{"formula": "monoclinic Li4AlOsO6", "sg": "C2", "xc": "ML-r2SCAN shifted to the HSE06 gap", "static index of refraction (electronic only)": 2.06}
{"formula": "rhombohedral Sr6La2Al12O27", "sg": "R3", "xc": "ML-r2SCAN shifted to the HSE06 gap", "static index of refraction (electronic only)": 1.67}
{"formula": "monoclinic C5F10Br2O", "sg": "Cc", "xc": "ML-r2SCAN+rVV10 shifted to the HSE06 gap", "static index of refraction (electronic only)": 1.538}
{"formula": "LuCoCO", "sg": "P63mc", "xc": "ML-r2SCAN shifted to the HSE06 gap", "static index of refraction (electronic only)": 3.15}